{"formula": "junction between In₀.₄₃₇₅Al₀.₅₆₂₅As and Hg₀.₁₂₅Zn₀.₈₇₅Se₀.₁₈₇₅Te₀.₈₁₂₅ on GaSb(001)", "xc": "ML-HSE06 + spin-orbit coupling", "remark": "this method failed a lab check", "valence band step from Hg₀.₁₂₅Zn₀.₈₇₅Se₀.₁₈₇₅Te₀.₈₁₂₅ to In₀.₄₃₇₅Al₀.₅₆₂₅As [eV]": -0.05}